Machine-learning estimates for possibly hypothetical materials (not simulated directly)

Ca2TiON2 (space group Cmc21) by ML-r2SCAN meta-GGA => optical permittivity ε_opt 4.9
monoclinic BaAs2 (space group P21/c, monoclinic) by ML-r2SCAN meta-GGA => optical permittivity ε_opt 11
monoclinic Ag2Ti6NaP9O36 (space group P21/c, monoclinic) by ML-HSE06 hybrid DFT => optical permittivity ε_opt 3.2
monoclinic YbKAs2O7 (space group P21/c, monoclinic) by ML-HSE06 hybrid DFT => optical permittivity ε_opt 2.7
triclinic Sn2ZnBaF8 (space group P-1, triclinic) by ML-r2SCAN and r2SCAN+rVV10 => optical permittivity ε_opt 3.0
trigonal Al5As3S3 (space group P3m1, trigonal) by ML-HSE06 hybrid DFT => optical permittivity ε_opt 6.2
trigonal MnLa6Ge2S14 (space group P3, trigonal) by ML-HSE06 hybrid DFT => optical permittivity ε_opt 6.3
rhombohedral Rb2GeTe3O12 (space group R-3m, rhombohedral) by ML-r2SCAN meta-GGA => high-frequency dielectric constant ε∞ (r2SCAN) 3.6